Approximate values from a learned model for materials that may not exist (not calculations)

Task: estimate the ML-r²SCAN result for Hf<sub>2</sub>Ta<sub>4</sub>NiPd<sub>21</sub> [P4/mmm].
Answer: interband contribution to ε<sub>2</sub> at 2 eV 39